Surrogate-model predictions

Compound	Theory	Remark	Result
K (110) in contact with Sc-terminated ScB2 (11−21)	ML-r²SCAN+rVV10	this method has passed no lab check, and failed one on pairs that react	separation work 0.57 J/m2
film of orthorhombic Sr3P4 (010) on orthorhombic FeP2 (101)	ML-r²SCAN+rVV10	-	ideal work of separation (W_sep) 1.29 J/m2
film of CsCl-type HoMg (110) on cubic V3Ge (110)	ML-r²SCAN+rVV10	-	ideal work of separation (W_sep) 3.1 J/m2
film of tetragonal Hf5Te4 (100) on orthorhombic Sr3P4 (010)	ML-r²SCAN+rVV10	this method failed a lab check: work of separation	ideal work of separation (W_sep) 0.68 J/m2
film of rhombohedral ZnSnF6 (01-12) on orthorhombic Rh2O3 (100)	ML-r²SCAN+rVV10	-	ideal work of separation (W_sep) 0.92 J/m2
Ca(001) on Al-ended Ti2AlN(0001) (211 MAX structure)	ML-r²SCAN+rVV10	this method has passed no lab check, and failed one on pairs that react	separation work 1.57 J/m2
Pm-3m Mg3NF3(100) on I4/mmm Ba3In2O6(001)	ML-r²SCAN+rVV10	-	ideal work of separation (W_sep) 2.07 J/m2
film of trigonal SnSe2 (0001) on scheelite-type CaZnF4 (112)	ML-r²SCAN+rVV10	-	ideal work of separation (W_sep) 0.3 J/m2
film of L12 Ni3Si (100) on α-W (100)	ML-r²SCAN+rVV10	-	ideal work of separation (W_sep) 5.43 J/m2
Ga (010) in contact with VSi2 (0001)	ML-r²SCAN+rVV10	this method has passed no lab check, and failed one on pairs that react	separation work 2.27 J/m2
Fm-3m Cu(111) on I4/mmm Tb2O2Te(103)	ML-r²SCAN+rVV10	this method failed a lab check: work of separation	ideal work of separation (W_sep) 1.4 J/m2
Os (0001) in contact with quartz-type GeO2 (0001)	ML-r²SCAN+rVV10	this method failed a lab check: a work of adhesion's change between two substrates	separation work 0.68 J/m2
film of tetragonal TiSb2 (112) on orthorhombic FeP2 (010)	ML-r²SCAN+rVV10	this method failed a lab check: work of separation	ideal work of separation (W_sep) 1.99 J/m2
film of orthorhombic V3B4 (001) on 6H SiC (10-10)	ML-r²SCAN+rVV10	this method failed a lab check: work of separation	ideal work of separation (W_sep) 5.01 J/m2
film of cubic NiMnSb (111) on monoclinic Cu2GeS3 (010)	ML-r²SCAN+rVV10	this method failed a lab check: work of separation	ideal work of separation (W_sep) 1.96 J/m2
film of cubic BaS (100) on stannite-type Cu2CdGeTe4 (001)	ML-r²SCAN+rVV10	-	ideal work of separation (W_sep) 0.67 J/m2
film of tetragonal Co2B (101) on face-centered cubic Ag (100)	ML-r²SCAN+rVV10	-	ideal work of separation (W_sep) 2.64 J/m2
film of cubic ScSe (100) on tetragonal NbP (001)	ML-r²SCAN+rVV10	-	ideal work of separation (W_sep) 2.06 J/m2
film of cubic HfN (100) on rhombohedral Ga3PO7 (11-20)	ML-r²SCAN+rVV10	this method failed a lab check: work of separation	ideal work of separation (W_sep) 3.35 J/m2
P-3m1 CaI2(0001) on F-43m SiC(110)	ML-r²SCAN+rVV10	-	ideal work of separation (W_sep) 0.23 J/m2
P6222 TaGe2(10-11) on P41212 TeO2(100)	ML-r²SCAN+rVV10	this method failed a lab check: work of separation	ideal work of separation (W_sep) 1.04 J/m2
film of chalcopyrite CuInTe2 (110) on trigonal Te (10-10)	ML-r²SCAN+rVV10	-	ideal work of separation (W_sep) 0.46 J/m2
film of cubic Laves phase LuIr2 (111) on β-Zr2N2S (0001)	ML-r²SCAN+rVV10	this method failed a lab check: work of separation	ideal work of separation (W_sep) 2.37 J/m2
film of hexagonal Ti (10-10) on monoclinic GdNbO4 (010)	ML-r²SCAN+rVV10	this method failed a lab check: work of separation	ideal work of separation (W_sep) 2.46 J/m2